Machine-learning estimates, not calculations

According to surrogate r2SCAN+rVV10, the hexagonal zirconium diboride (10-11)/rhombohedral RbTmO2(0001) interface (remark: this method failed a lab check: work of separation) has a work of separation of 0.4 J m⁻².
According to surrogate r2SCAN+rVV10, CuPd(110) on boron nitride (0001) (layered boron nitride structure) (remark: this method failed its lab check) has a work of separation of 0.5 J m⁻².
At the surrogate r2SCAN+rVV10 level, the tetragonal ditantalum boride (101)/cubic silver chloride (110) interface (remark: this method failed a lab check: work of separation) shows a work of separation of 2.5 J m⁻².
At the surrogate r2SCAN+rVV10 level, the CsCl-type NdCd(100)/orthorhombic Ru4Si3(001) interface shows a work of separation of 3.8 J m⁻².